# Machine-learning estimates for possibly hypothetical materials (not first-principles results)

CH10Cl3MnNO2 (space group P21/c)
functional: ML-r2SCAN+U shifted to the HSE06 gap
theoretical maximum power conversion efficiency of a 0.5 μm thick solar cell from direct absorption: 0 %

C26H34Cl4NOPRh (space group P1)
functional: ML-r2SCAN+rVV10 shifted to the HSE06 gap
theoretical maximum power conversion efficiency of a 0.5 μm thick solar cell from direct absorption: 3 %

Rb₃Mg₂Br₇ (space group I4/mmm, #139)
functional: ML-r2SCAN+rVV10 shifted to the HSE06 gap
theoretical maximum power conversion efficiency of a 0.5 μm thick solar cell from direct absorption: 0 %

RbSrBr₃ (space group R-3, #148)
functional: ML-r2SCAN+rVV10 shifted to the HSE06 gap
theoretical maximum power conversion efficiency of a 0.5 μm thick solar cell from direct absorption: 0 %